# Estimates from a network trained on simulations for known or invented materials (not first-principles results)

We ran ML-r2SCAN with HSE06 band edges on interstitial N in Sr2VN3 [C2/c] (remark: further charges may be stable) and found that its (+1/0) charge transition level above the VBM is 0.9 eV.

When a Se interstitial in monoclinic La3O3Se [C2/m, #12] is calculated with ML-HSE06 hybrid DFT (remark: further charges may be stable), the (+1/0) charge transition level above the VBM is 0.2 eV.

We ran ML-HSE06 hybrid DFT on a Ga-on-Zn antisite in monoclinic AgZnGaSe3 [Cm, #8] (remark: further charges may be stable) and found that its (+1/0) charge transition level above the VBM is 1.1 eV.

We ran ML-r2SCAN with HSE06 band edges on substitutional C on the N site in trigonal Si3N4 [P31c, #159] (remark: further charges may be stable) and found that its (+1/0) charge transition level above the VBM is 1.3 eV.

When interstitial H in monoclinic SrSi(PO4)2 [C2/m, #12] is calculated with ML-DD-RSH-CAM (remark: further charges may be stable), the (+1/0) charge transition level above the VBM is 6.3 eV.

When Gd on Cu's site in Cu2WS4 [I-42m] is calculated with ML-r2SCAN+rVV10 with HSE06 band edges (remark: further charges may be stable; 4f levels left out), the (+1/0) charge transition level above the VBM is 1.8 eV.

When Ca on S's site in MgCa3S4 [P-43m] is calculated with ML-HSE06 hybrid DFT (remark: further charges may be stable), the (+1/0) charge transition level above the VBM is 3.5 eV.

When an Y-on-Na antisite in trigonal NaYMgF6 [P3, #143] is calculated with ML-HSE06 hybrid DFT (remark: further charges may be stable), the (+1/0) charge transition level above the VBM is 8.0 eV.